Rough figures, taken from calculations and perturbed at random

Crystal  Symmetry  System  Functional  Remark  Result
HfO2  Pca21  magnesium at a hafnium site paired with substitutional magnesium on the hafnium sublattice  approximate HSE06  the host may rearrange around Mg_Hf(0)  complex binding energy for total charge -2 1.16 eV
Al2O3  C2/m  Ge on interstitial sites carrying total charge 0, θ-phase  approximate HSE06  -  migration barrier (along [0 1 0]) 0.78 eV